Calculated results with some random noise added

approximate DFT-HSE06 gives an Al vacancy adjacent to a Ca dopant on an Al site (V_Al–Ca_Al) in α-aluminium oxide (remark: Ca_Al–v_Al(-1) can rearrange into a lower defect; Ca_Al–v_Al can rearrange into a lower defect) a double acceptor level (2−/1−) above E_v of 2.02 eV.
approximate DFT-HSE06 predicts that the C self-interstitial adjacent to a Ge dopant on a Si site (Cᵢ–Ge_Si) in 4H-carborundum has a double acceptor level (2−/1−) above E_v of 3.39 eV.
approximate DFT-HSE06 predicts that N in an interstitial position (Nᵢ) in monoclinic hafnium dioxide (remark: N_i can rearrange into a lower defect) has a double donor level (1+/2+) above E_v of 1.86 eV.
approximate DFT-HSE06 gives an O dopant on a N site adjacent to a C dopant on a N site (O_N–C_N) in beta-trisilicon tetranitride a donor level (0/1+) above E_v of 1.37 eV.
approximate DFT-HSE06 gives a Mo vacancy adjacent to a Ti dopant on a Mo site (V_Mo–Ti_Mo) in 2H-molybdenum(IV) sulfide (remark: Ti_Mo–v_Mo(-3) may not be converged) a triple acceptor level (3−/2−) above E_v of 1.44 eV.
approximate DFT-HSE06 predicts that N in an interstitial position adjacent to a substitutional S atom (Nᵢ–S_Si) in diamond cubic elemental silicon [Fd3̄m] (remark: at or just beyond a band edge in HSE06) has an acceptor level (1−/0) above E_v of 1.46 eV.
approximate DFT-HSE06 predicts that a Zr dopant on an In site adjacent to a Mo dopant on an In site (Zr_In–Mo_In) in bixbyite indium sesquioxide [Ia3̄] has a triple donor level (2+/3+) above E_v of 2.49 eV.
approximate DFT-HSE06 predicts that a C dopant on an O site (C_O) in A-lanthanum(III) oxide (remark: the host may rearrange around C_O(+4); the host may rearrange around C_O(+2)) has a transition level (2+/4+) above E_v of 2.68 eV.